Approximate values from a learned model for real and hypothetical materials (not first-principles results):

orthorhombic Ca₂BiReS₈ [Cmmm] was studied in ML-r2SCAN shifted to the HSE06 gap, where its birefringence at 589 nm equals 0.75. Rb4AsBr [C2/c] was studied in ML-r2SCAN+rVV10 shifted to the HSE06 gap, where its birefringence at 589 nm equals 0.32. triclinic Na₅B₁₃H₅N₂O₈ [P-1] was studied in ML-r2SCAN+rVV10 shifted to the HSE06 gap, where its birefringence at 589 nm equals 0.074. Within ML-r2SCAN+rVV10 shifted to the HSE06 gap, V2P2H14NClO2 [P1] is found to have a birefringence at 589 nm of 0.085.